Properties predicted by machine learning for materials that may not exist.

1. P42/nmc Nb4O5(100) on P63mc MgTe(10-10): ML-r2SCAN+rVV10 dipole-induced potential shift at the interface -0.49 eV
2. tetragonal NbP(001)/c-BN(100) stack: ML-r2SCAN+rVV10 dipole-induced potential shift at the interface -1.55 eV
3. Pnma LaCrO3(110) on P63mc AlN(11-20): ML-r2SCAN+rVV10 dipole-induced potential shift at the interface -1.35 eV
4. C2/m Ga2O3(100) on F-43m ZnTe(110): ML-r2SCAN+rVV10 dipole-induced potential shift at the interface 0.14 eV